Surrogate-model predictions

| Crystal | Theory | Remark | Work of separation [J m⁻²] |
|---|---|---|---|
| K2NiF4-type Sr2TiO4(001)–Al(111) interface | ML-r²SCAN+rVV10 | this method failed a lab check: a work of adhesion's change between two substrates | 1.07 |
| Pmn21 TaIrTe4(001) on P-6m2 WN(0001) | ML-r²SCAN+rVV10 | - | 1.55 |
| TaN-terminated TaN(0001) (ε-TaN type)–Ni(001) interface | ML-r²SCAN+rVV10 | this method has passed no lab check, and failed one on pairs that react | 3.06 |
| Cmcm ZrSi2(021)/P-4m2 AlInP2(100) [zincblende (110)] stack | ML-r²SCAN+rVV10 | this method failed a lab check: work of separation | 1.38 |
| P63/mmc Ti2GaC(0001)/I41/amd SrCu2O2(100) stack | ML-r²SCAN+rVV10 | this method failed a lab check: work of separation | 2.75 |
| Pm-3m TiRu(100)/P6/mmm TiB2(0001) stack | ML-r²SCAN+rVV10 | - | 6 |
| C2/m Hf2Te(100) on Im-3m Fe(110) | ML-r²SCAN+rVV10 | - | 2.76 |
| I4/mmm Pt2Si(112)/I-42d CuGaSe2(101) stack | ML-r²SCAN+rVV10 | this method failed a lab check: work of separation | 1.32 |
| P63/mmc Ti2AlC(0001) on Fm-3m Co2MnSi(110) | ML-r²SCAN+rVV10 | - | 4.7 |
| I4/mmm VNi3(112) on Pm-3m FeRh(110) | ML-r²SCAN+rVV10 | - | 4.64 |
| Pnma CaMnO3(010)/F-43m BeSe(100) stack | ML-r²SCAN+rVV10 | - | 2.13 |
| Cmcm HfGe2(021)/P6222 NbGe2(0001) stack | ML-r²SCAN+rVV10 | - | 2.21 |